Estimates for ideal, clean interfaces

| Formula | Method | Remark | Work of separation W<sub>sep</sub> [J/m²] |
|---|---|---|---|
| Nb<sub>2</sub>AlC(10-10) (P6<sub>3</sub>/mmc) on a SnO<sub>2</sub>(110) (P4<sub>2</sub>/mnm) substrate | ML-predicted r2SCAN+rVV10 | this method failed a lab check: work of separation | 2.07 |
| RbO(011) (Immm) on a K<sub>2</sub>Se(111) (Fm-3m) substrate | ML-predicted r2SCAN+rVV10 | - | 0.4 |
| TbTe(100) (Fm-3m) on a VP(10-10) (P6<sub>3</sub>/mmc) substrate | ML-predicted r2SCAN+rVV10 | - | 1.34 |
| film of V(110) on B<sub>2</sub>O<sub>3</sub>(01−11) | ML-predicted r2SCAN+rVV10 | this method failed a lab check: a work of adhesion's change between two substrates | 1.44 |
| film of Pt(001) on B-terminated HfB<sub>2</sub>(0001) | ML-predicted r2SCAN+rVV10 | this method has passed no lab check, and failed one on pairs that react | 4.96 |
| TaSe<sub>3</sub>(001) (P2<sub>1</sub>/m) on a TiW(100) (Fd-3m) [bcc (100)] substrate | ML-predicted r2SCAN+rVV10 | - | 2.73 |
| TiAl<sub>3</sub>(101) (I4/mmm) on a Pd<sub>4</sub>S(001) (P-42<sub>1</sub>c) substrate | ML-predicted r2SCAN+rVV10 | - | 4.87 |
| film of Rh(001) on Ta<sub>2</sub>C(01−12) | ML-predicted r2SCAN+rVV10 | this method has passed no lab check, and failed one on pairs that react | 5.01 |
| HfN(100) (Fm-3m) on a RaF<sub>2</sub>(111) (Fm-3m) substrate | ML-predicted r2SCAN+rVV10 | this method failed a lab check: work of separation | 0.84 |
| film of Pd(111) on SrHfO<sub>3</sub>(001) | ML-predicted r2SCAN+rVV10 | this method failed a lab check: a work of adhesion's change between two substrates | 1.41 |
| SrHg(110) (Pm-3m) on a CaPtF<sub>6</sub>(01-12) (R-3) substrate | ML-predicted r2SCAN+rVV10 | this method failed a lab check: work of separation | 3.99 |
| Mo<sub>3</sub>Ge(110) (Pm-3n) on a Nb<sub>3</sub>Al<sub>2</sub>C(100) (P4<sub>1</sub>32) substrate | ML-predicted r2SCAN+rVV10 | - | 4.91 |
| LaPt<sub>2</sub>(110) (Fd-3m) on a LuIr<sub>2</sub>(100) (Fd-3m) substrate | ML-predicted r2SCAN+rVV10 | - | 3.29 |
| Ta<sub>5</sub>N<sub>6</sub>(0001) (P6<sub>3</sub>/mcm) on a ZrRu(110) (Pm-3m) substrate | ML-predicted r2SCAN+rVV10 | - | 3.3 |
| AgAlTe<sub>2</sub>(101) (I-42d) on a CdTe(110) (F-43m) substrate | ML-predicted r2SCAN+rVV10 | - | 0.3 |
| I41/amd Mo2N(001) on Pm-3m LaB6(111) | ML-predicted r2SCAN+rVV10 | - | 2.18 |
| CuAl(001) (C2/m) on a LiNbO<sub>2</sub>(0001) (P6<sub>3</sub>/mmc) substrate | ML-predicted r2SCAN+rVV10 | this method failed a lab check: work of separation | 0.97 |
| P42/mnm IrO2(100) on P2/c Lu2WO6(101) | ML-predicted r2SCAN+rVV10 | this method failed a lab check: work of separation | 2.51 |
| Au(100) (Fm-3m) on a ZrRh<sub>3</sub>(110) (Pm-3m) substrate | ML-predicted r2SCAN+rVV10 | - | 3.53 |
| SrSn(111) (Cmcm) on a CuInO<sub>2</sub>(01-12) (R-3m) substrate | ML-predicted r2SCAN+rVV10 | this method failed a lab check: work of separation | 1.31 |
| Nb(110) (Im-3m) on a TiO(201) (C2/m) substrate | ML-predicted r2SCAN+rVV10 | - | 2.76 |
| film of Au(001) on RuB<sub>2</sub>(210) | ML-predicted r2SCAN+rVV10 | this method has passed no lab check, and failed one on pairs that react | 2.74 |
| Ni<sub>3</sub>Si(110) (Pm-3m) on a PrHg(110) (Pm-3m) substrate | ML-predicted r2SCAN+rVV10 | - | 3.24 |
| Nb<sub>5</sub>Te<sub>4</sub>(110) (I4/m) on an YPt<sub>2</sub>(110) (Fd-3m) substrate | ML-predicted r2SCAN+rVV10 | - | 1.55 |
| Ca(001) on Nb-ended Nb2AlC(0001) (211 MAX structure) | ML-predicted r2SCAN+rVV10 | this method has passed no lab check, and failed one on pairs that react | 2.23 |
| I4/mcm Ni2B(101) on Cmcm NbB(010) | ML-predicted r2SCAN+rVV10 | - | 5.26 |
| CoSi(110) (P2<sub>1</sub>3) on a PdAs<sub>2</sub>(100) (Pa-3) substrate | ML-predicted r2SCAN+rVV10 | - | 1.96 |
| YGe(010) (Cmcm) on a BaZnOS(110) (Cmcm) substrate | ML-predicted r2SCAN+rVV10 | this method failed a lab check: work of separation | 2.03 |
| I4/mcm CoSn2(101) on P4/nmm SrHBr(001) | ML-predicted r2SCAN+rVV10 | this method failed a lab check: work of separation | 0.25 |
| CuAl<sub>2</sub>(110) (I4/mcm) on an Y<sub>5</sub>Si<sub>3</sub>(0001) (P6<sub>3</sub>/mcm) substrate | ML-predicted r2SCAN+rVV10 | - | 2.9 |
| PrOCl(001) (P4/nmm) on a CsF(100) (Fm-3m) substrate | ML-predicted r2SCAN+rVV10 | - | 0.32 |
| CrSb(10-10) (P6<sub>3</sub>/mmc) on a CoSn(10-10) (P6/mmm) substrate | ML-predicted r2SCAN+rVV10 | - | 3.04 |